Machine-learning estimates for possibly hypothetical materials

## Cr(100)/NaYS₂(101̄4) contact, fit 4
ML-r2SCAN+rVV10 with HSE06 band edges results
remark: this method failed a lab check
electron barrier: 0.37 eV

## Cd₂TiSn₂O₈ in C2/m, No. 12
ML-r²SCAN results
static dielectric constant: 16.0

## K₄LaCe₃Se₈ in R3̄m, No. 166
ML-r2SCAN+rVV10 results
mean electron effective mass: 15.6 electron masses

## Tb2CuSi4O12 in P-1, (110) surface, from the bulk band edges
ML-r²SCAN results
remark: 4f levels left out
ionization potential: 6.65 eV

## Ga2GeS in I-42d, (110) surface, from the bulk band edges
ML-HSE06 results
ionization potential: 5.38 eV

## Ti2AlC on Ge(001)
ML-r²SCAN results
interface energy: -0.01 J/m²

## UBaNb₂ in R3̄m, No. 166
ML-LDA results
bulk modulus: 54 GPa

## W₂Si in P4/nmm, No. 129
ML-r²SCAN results
bulk modulus: 280 GPa

## Ni3Ge on Ga2AsSb(110)
ML-r2SCAN with HSE06 band edges results
remark: this method failed a lab check
electron barrier: 0.10 eV

## Al(001) on Ta2C(0001) (anti-CdI2 structure)
ML-r2SCAN+rVV10 results
remark: this method failed a lab check
work of separation: 4.24 J/m²

## InₓAl₁₋ₓP (x = 0.0625)/AlP₁₋ₓSbₓ (x = 0.4375) heterostructure on GaAs(001)
ML-HSE06 + SOC results
remark: this method failed a lab check
hole barrier from the first layer into the second: -0.93 eV

## Mn₃Cr₅ in Cmmm, No. 65
ML-r²SCAN results
shear modulus: 77 GPa

## PbS₂ in Pna2₁, No. 33
ML-r²SCAN results
mean linear thermal expansion at 300 K: 17.1 ppm/K

## Mn₆Ga₂H in P4mm, No. 99
ML-r²SCAN results
estimated band gap: 0.00 eV

## BaLi₂P in R3m, No. 160
ML-r2SCAN+rVV10 results
plasma frequency: 2.08 eV

## amorphous Zn₀.₆₄Ga₀.₂₁In₀.₁₅O₁.₁₈
ML-r2SCAN+rVV10 results
remark: a learned potential made the glass
density: 5.70 g/cm³

## BiAlO3/LaGa0.5In0.5O3 on KTaO3(001)
an ML model of a dielectric-dependent hybrid + SOC results
remark: this method failed a lab check
hole barrier from the first layer into the second: 0.67 eV

## In0.1875Al0.5Ga0.3125N/AlN on In0.125Ga0.875N(0001)
ML-HSE06 + SOC results
remark: this method failed a lab check
hole barrier from the first layer into the second: 0.24 eV

## Fe₆PdSb in R3m, No. 160
ML-r²SCAN results
estimated band gap: 0.00 eV

## Ta₇Re₄B₄(001) surface in Immm, No. 71
ML-r²SCAN results
surface energy: 3.59 J/m²

## La₂W₆S₉ in P1̄, No. 2, neutral sulfur vacancy (V_S), S-rich chemical potentials
ML-r²SCAN results
formation energy: 3.55 eV

## K₉Al₂GaSi₆O₂₁ in P6₃/mmc, No. 194
ML-r²SCAN results
electronic permittivity: 2.58

## Ta₆Fe₂Mo in C2/m, No. 12
ML-r²SCAN results
shear modulus: 82 GPa

## K₂SO₄ in P2₁/c, No. 14
ML-r²SCAN results
hole mass: 17.4 m_e

## ErAs on an AlN(0001̄) substrate
ML-r2SCAN with HSE06 band edges results
remark: this method failed a lab check; 4f levels left out
electron barrier: 2.66 eV

## CaZnO₂ in Pbcm, No. 57
ML-r²SCAN results
hole mass: 1.92 m_e

## Sc₆Ti₆ON₁₀ in C2/m, No. 12
ML-r²SCAN results
resistivity at 300 K: 39.6 μΩ cm

## TiNi₃ on a SiGe(001) substrate
ML-r²SCAN results
interface energy: 0.73 J/m²

## Al₈CON₆ in Pmn2₁, No. 31
ML-r2SCANh results
electronic permittivity: 4.13

## Pd₂B on a GaSb(001) substrate
ML-r²SCAN results
interface energy: 0.22 J/m²

## a-Be₀.₆In₀.₄O₁.₂ deposited on 1L MoSe₂
ML-r2SCAN with hybrid band edges results
remark: a learned potential made the glass; this method failed a lab check
electron barrier: 0.34 eV

## Be₄ThN₄ in I4/m, No. 87
ML-r²SCAN results
shear modulus: 118 GPa